{"formula": "Cu2CdGeS4", "sg": "Pmn21", "case": "Sb on Ge's site", "xc": "ML-DFT-HSE06", "remark": "further charges may be stable", "transition level ε(0/+1) measured from the VBM [eV]": 0.9}
{"formula": "Bi(0001) on HfSi(210) (FeB structure)", "xc": "ML-r2SCAN+rVV10", "remark": "this method failed a lab check", "work of interfacial separation per unit area [J/m²]": 0.9}
{"formula": "Cu₂ZnSnS₄(100) (I4̄) covered by FePt(001) (P4/mmm)", "xc": "ML-r2SCAN+rVV10", "remark": "this method failed a lab check", "interface separation energy [J/m²]": 2.6}
{"formula": "orthorhombic Cu₂Be₂GeO₅", "sg": "Ibam", "case": "neutral V_Ge defect, germanium chemical potential at its upper limit", "xc": "ML-DFT-r2SCAN", "ΔEf [eV]": 3.3}
{"formula": "triclinic ZrH₂₀C₁₄Se₂O₃", "sg": "P1", "xc": "ML-DFT-HSE06", "estimated energy band gap [eV]": 3.5}
{"formula": "orthorhombic Mn₂V₂₄NiSn₆Ir₂", "sg": "Amm2", "xc": "ML-DFT-r2SCAN", "E_f [eV atom⁻¹]": -0.2}
{"formula": "Al0.125Ga0.875As0.5625Sb0.4375/In0.6875Al0.3125P on InP(110)", "xc": "ML-HSE06 + SOC", "remark": "this method failed a lab check", "VBO (Al₀.₁₂₅Ga₀.₈₇₅As₀.₅₆₂₅Sb₀.₄₃₇₅ relative to In₀.₆₈₇₅Al₀.₃₁₂₅P) [eV]": 0.8}
{"formula": "In₀.₄₃₇₅Ga₀.₅₆₂₅As/Cd₀.₃₇₅Mg₀.₆₂₅S₀.₁₂₅Se₀.₆₈₇₅Te₀.₁₈₇₅ interface (substrate: GaSb(110))", "xc": "ML-HSE06 + SOC", "remark": "this method failed a lab check", "CBO (Cd₀.₃₇₅Mg₀.₆₂₅S₀.₁₂₅Se₀.₆₈₇₅Te₀.₁₈₇₅ relative to In₀.₄₃₇₅Ga₀.₅₆₂₅As) [eV]": 1.0}
{"formula": "monoclinic Rb₂PtF₈ (131) surface", "sg": "C2/m", "xc": "ML-DFT-r2SCAN", "specific surface energy [J/m²]": 0.1}
{"formula": "monoclinic Bi₂(SeO₃)₂(SeO₄)", "sg": "C2/c", "case": "C_O defect", "xc": "ML-DFT-HSE06", "remark": "further charges may be stable", "transition level ε(-1/0) measured from the VBM [eV]": 3.2}
{"formula": "glassy IGTO (Ga:Sn:In = 38:36:26)", "xc": "ML-r2SCAN+rVV10", "remark": "a learned potential made the glass", "elastic modulus [GPa]": 121}
{"formula": "orthorhombic NH₄GeBO₄", "sg": "Pna2₁", "xc": "ML-DFT-r2SCAN", "ε∞ (r2SCAN)": 2.7}
{"formula": "In₀.₅₆₂₅Al₀.₄₃₇₅As/In₀.₁₈₇₅Ga₀.₈₁₂₅As₀.₅₆₂₅Sb₀.₄₃₇₅ interface (substrate: InP(001))", "xc": "ML-HSE06 + SOC", "remark": "this method failed a lab check", "CBO (In₀.₁₈₇₅Ga₀.₈₁₂₅As₀.₅₆₂₅Sb₀.₄₃₇₅ relative to In₀.₅₆₂₅Al₀.₄₃₇₅As) [eV]": -0.1}
{"formula": "cubic YPdSb", "sg": "F4̄3m", "case": "V_Y defect", "xc": "ML-DFT-HSE06", "remark": "further charges may be stable", "transition level ε(-1/0) measured from the VBM [eV]": 0.0}
{"formula": "monoclinic Cd₂In₆Si₂AsP₉ (401) surface", "sg": "C2", "xc": "ML-r2SCAN+rVV10", "specific surface energy [J/m²]": 0.9}
{"formula": "rhombohedral CsHoS₂", "sg": "R3̄m", "xc": "ML-r2SCAN and r2SCAN+rVV10", "static dielectric constant": 12}